amorphous Ga51Al49 oxide was studied in an ML model of a learned potential, where its density ρ equals 3.68 g/cm^3.
NaTlBeCl4 (P21/m) was studied in ML-r2SCAN+rVV10, where its estimated electronic band gap equals 4.94 eV.